Estimates, from a fitted model

ML-estimated bandgap [eV]:
Re0.4Se3Sb0.6 0.93
Sn3AsSe4I 1.39
VAgSe2O7 2.43
trigonal Sm2H3N (#164) 1.60
Li2.1As0.05Se0.95 3.22
cesium aluminum silicide (Cs4Al4Si19) 1.23
monoclinic H2Pt12O25 (#12) 1.54
LaFe0.86Ni0.14O3 2.06